Estimated by a model fitted to DFT

At the ML-predicted r2SCAN+rVV10 level, α-GaGeTe(0001) covered by monoclinic Nb2Se(001) (remark: this method failed a lab check: work of separation) shows an interface separation energy of 0.43 J/m^2.

According to ML-predicted r2SCAN+rVV10, trigonal SnS2(0001) covered by half-Heusler YNiSb(110) has an interface separation energy of 1.34 J/m^2.

According to ML-predicted r2SCAN+rVV10, Pnma NiGe(101) on R-3m RbSmSe2(10-14) (remark: this method failed a lab check: work of separation) has an interface separation energy of 0.96 J/m^2.

At the ML-predicted r2SCAN+rVV10 level, orthorhombic YGe3(010) covered by kagome CoSn(10-10) shows an interface separation energy of 2.91 J/m^2.

According to ML-predicted r2SCAN+rVV10, PbFCl-type NdSF(001) covered by NaCl-type NdSb(100) (remark: this method failed a lab check: work of separation) has an interface separation energy of 0.63 J/m^2.

At the ML-predicted r2SCAN+rVV10 level, tetragonal WSi2(101) covered by tetragonal WB(001) shows an interface separation energy of 3.43 J/m^2.

According to ML-predicted r2SCAN+rVV10, rhombohedral BaSnF6(01-12) covered by D022 NbGa3(101) (remark: this method failed a lab check: work of separation) has an interface separation energy of 0.59 J/m^2.

According to ML-predicted r2SCAN+rVV10, cubic SiC2N4(100) covered by NaCl-type HoN(100) has an interface separation energy of 0.94 J/m^2.

According to ML-predicted r2SCAN+rVV10, orthorhombic HfSi2(010) covered by MAX-phase Ti2GaN(0001) has an interface separation energy of 5.24 J/m^2.

At the ML-predicted r2SCAN+rVV10 level, the Y(0001)/CuAl2-type W2B(101) interface (remark: this method has passed no lab check, and failed one on pairs that react) shows a work of interfacial separation per unit area of 3.7 J/m^2.

According to ML-predicted r2SCAN+rVV10, monoclinic HfZrO4(102) [ferroelectric hafnia (210)] covered by tetragonal Pd4S(100) (remark: this method failed a lab check: work of separation) has an interface separation energy of 1.57 J/m^2.

At the ML-predicted r2SCAN+rVV10 level, C2/m Nb2Se(001) on Pm-3m FeCo(110) shows an interface separation energy of 2.36 J/m^2.

According to ML-predicted r2SCAN+rVV10, the La(001)/rhombohedral MoB2-type MoB2(01−12) interface (remark: this method has passed no lab check, and failed one on pairs that react) has a work of interfacial separation per unit area of 3.07 J/m^2.

At the ML-predicted r2SCAN+rVV10 level, bcc Cr(110) covered by tetragonal NbP(101) shows an interface separation energy of 3.93 J/m^2.

According to ML-predicted r2SCAN+rVV10, monoclinic SrBi2O4(100) covered by fluorite-type DyH2(110) (remark: this method failed a lab check: work of separation) has an interface separation energy of 0.72 J/m^2.

At the ML-predicted r2SCAN+rVV10 level, rhombohedral NaBiO3(0001) covered by rhombohedral Ni3S2(10-11) (remark: this method failed a lab check: work of separation) shows an interface separation energy of 0.76 J/m^2.

At the ML-predicted r2SCAN+rVV10 level, Im-3m Ir3Ge7(110) on Pm-3m TmAu(110) shows an interface separation energy of 2.72 J/m^2.

At the ML-predicted r2SCAN+rVV10 level, monoclinic InGa3N4(010) [wurtzite (11-20)] covered by cubic TaIr3(100) (remark: this method failed a lab check: work of separation) shows an interface separation energy of 4.52 J/m^2.

According to ML-predicted r2SCAN+rVV10, CuPd(110) on BaSO4(100) (baryte structure) (remark: this method failed a lab check: a work of adhesion's change between two substrates) has a work of interfacial separation per unit area of 0.64 J/m^2.

According to ML-predicted r2SCAN+rVV10, tetragonal LaOBr(001) covered by tetragonal HgCdTe2(001) [zincblende (100)] has an interface separation energy of 0.17 J/m^2.

At the ML-predicted r2SCAN+rVV10 level, trigonal SrMg2Bi2(10-11) covered by tetragonal CuAl2(101) (remark: this method failed a lab check: work of separation) shows an interface separation energy of 0.89 J/m^2.

According to ML-predicted r2SCAN+rVV10, R-3m Y2C(0001) on P6/mmm LaGa2(0001) has an interface separation energy of 2.63 J/m^2.

At the ML-predicted r2SCAN+rVV10 level, Pnnm CuSe2(101) on I4/mmm TaNi2(001) shows an interface separation energy of 3.23 J/m^2.

According to ML-predicted r2SCAN+rVV10, Pm-3m ThRh3(110) on P4/nmm LaCuOS(102) (remark: this method failed a lab check: work of separation) has an interface separation energy of 1.95 J/m^2.

According to ML-predicted r2SCAN+rVV10, Pm-3m TmIn3(100) on I-42d AgInSe2(101) (remark: this method failed a lab check: work of separation) has an interface separation energy of 1.39 J/m^2.

At the ML-predicted r2SCAN+rVV10 level, P63/mcm Ti5Si3(10-10) on P4/mbm Hf3Si2(110) shows an interface separation energy of 4.14 J/m^2.

According to ML-predicted r2SCAN+rVV10, cubic ZrC(100) covered by trigonal Ti2O(0001) has an interface separation energy of 3.62 J/m^2.

According to ML-predicted r2SCAN+rVV10, trigonal CaI2(0001) covered by rhombohedral Bi(0001) (remark: this method failed a lab check: work of separation) has an interface separation energy of 0.25 J/m^2.

At the ML-predicted r2SCAN+rVV10 level, the Sb(0001)/rock salt-type LiF(110) interface (remark: this method failed a lab check: a work of adhesion's change between two substrates) shows a work of interfacial separation per unit area of 0.23 J/m^2.

At the ML-predicted r2SCAN+rVV10 level, the Ce(111)/CrB-type NbB(111) interface (remark: this method has passed no lab check, and failed one on pairs that react) shows a work of interfacial separation per unit area of 3.44 J/m^2.

According to ML-predicted r2SCAN+rVV10, orthorhombic AuSn4(001) covered by cubic LaPb3(100) has an interface separation energy of 1.34 J/m^2.

According to ML-predicted r2SCAN+rVV10, orthorhombic HfSi2(010) covered by cubic HfB12(100) has an interface separation energy of 4.42 J/m^2.